Throughout this document, values are a machine-learned model's estimates of what the named functional would produce, not calculations or measurements. Some random noise has been added.

Q: What is the ML-predicted HSE06 binding energy (cost of moving the two defects far apart, all species neutral) for one Nb atom in place of a host Zn atom adjacent to one Mo atom in an interstitial position in ZnS (F-43m)? A: 2.4 eV.
Our ML-predicted HSE06 estimate of the defect binding energy (pair and separate parts all uncharged, positive means bound) for the Au_W substitutional defect in the first coordination shell of one Cr atom in an interstitial position in bulk 2H-WSe2 is 2.37 eV.
What does ML-predicted HSE06 give for the neutral-state binding energy of the nearest-neighbour pair of an empty O lattice site and the B-on-Al substitution in Al2O3 (C2/m)? about 0.7 eV.
[ML-predicted HSE06] The neutral-state binding energy for Au occupying one In site and the Ga vacancy side by side in crystalline InGaZnO4, with Ga and Zn ordered in rows is 1.65 eV.
When P occupying one Sn site as a nearest neighbour of a single Mg atom replacing Sn in litharge-type SnO is treated with ML-predicted HSE06, the pair binding energy (neutral charge states, negative if unbound) is about 0.4 eV.
This section concerns the nearest-neighbour configuration of the Bi-on-O substitution and the Cr interstitial in ZnO (P63mc), whose neutral-pair binding energy (positive when the pair is more stable than its separate neutral parts) in ML-predicted HSE06 is about 2.3 eV.
The ML-predicted HSE06 functional places the pair binding energy (energy of the isolated neutral defects minus that of the neutral pair) for one W atom in an interstitial position adjacent to substitutional Si on the Ga site in GaP (F-43m) at 0.14 eV.
Question: For Sb occupying one O site immediately neighbouring the Zn interstitial in GeO2 (P42/mnm), what is the binding energy (cost of moving the two defects far apart, all species neutral) in ML-predicted HSE06? Answer: 0.18 eV.
